{"formula": "a-ZrO2–SiO2 (65 mol% ZrO2, 35 mol% SiO2)", "xc": "ML-r2SCAN+rVV10", "remark": "a learned potential made the glass", "mean coordination of the cations": 5.51}
{"formula": "a-(Ta2O5)0.315(Al2O3)0.298(PbO)0.387", "xc": "ML-r2SCAN+rVV10", "remark": "a learned potential made the glass", "mean coordination of the cations": 5.18}
{"formula": "amorphous In57Al24Sn19 oxide", "xc": "ML-r2SCAN+rVV10", "remark": "a learned potential made the glass", "mean coordination of the cations": 5.43}
{"formula": "a-Zr0.72Ba0.28O0.18N1.03", "xc": "ML-r2SCAN+rVV10", "remark": "a learned potential made the glass", "mean coordination of the cations": 5.59}
{"formula": "a-(Al2O3)0.835(TiO2)0.165", "xc": "ML-r2SCAN+rVV10", "remark": "a learned potential made the glass", "mean coordination of the cations": 4.71}
{"formula": "a-Al0.68Hf0.32O0.53N0.76", "xc": "ML-r2SCAN+rVV10", "remark": "a learned potential made the glass", "mean coordination of the cations": 4.65}
{"formula": "amorphous W52Sr38Ta10 oxide", "xc": "ML-r2SCAN+rVV10", "remark": "a learned potential made the glass", "mean coordination of the cations": 5.93}
{"formula": "amorphous N62Sc38 oxide", "xc": "ML-r2SCAN+rVV10", "remark": "a learned potential made the glass", "mean coordination of the cations": 4.75}
{"formula": "amorphous B78Si22 oxynitride with 60% N", "xc": "ML-r2SCAN+rVV10", "remark": "a learned potential made the glass", "mean coordination of the cations": 3.41}
{"formula": "a-(In2O3)0.653(SiO2)0.198(SnO2)0.149", "xc": "ML-r2SCAN+rVV10", "remark": "a learned potential made the glass", "mean coordination of the cations": 5.47}
{"formula": "amorphous Ta92Lu8 oxide", "xc": "ML-r2SCAN+rVV10", "remark": "a learned potential made the glass", "mean coordination of the cations": 5.71}
{"formula": "a-(TiO2)0.53(SrO)0.26(ZrO2)0.19(MgO)0.02", "xc": "ML-r2SCAN+rVV10", "remark": "a learned potential made the glass", "mean coordination of the cations": 6.15}
{"formula": "a-(SnO2)0.72(SiO2)0.14(ZnO)0.08(ZrO2)0.06", "xc": "ML-r2SCAN+rVV10", "remark": "a learned potential made the glass", "mean coordination of the cations": 5.53}
{"formula": "amorphous In76K24 oxide", "xc": "ML-r2SCAN+rVV10", "remark": "a learned potential made the glass", "mean coordination of the cations": 5.55}
{"formula": "amorphous Zr93Cu7 oxynitride with 11% N", "xc": "ML-r2SCAN+rVV10", "remark": "a learned potential made the glass", "mean coordination of the cations": 6.31}
{"formula": "a-(Ta2O5)0.418(GeO2)0.355(TiO2)0.227", "xc": "ML-r2SCAN+rVV10", "remark": "a learned potential made the glass", "mean coordination of the cations": 5.22}